crystal & space group & functional & result \\
\hline
Tl2BiInSe4 & R-3m & ML-r2SCANh & formation enthalpy -0.59 eV/atom \\
Y4Mg3S9(0 1 0) & P-1 & ML-r²SCAN & surface energy γ 0.66 J/m² \\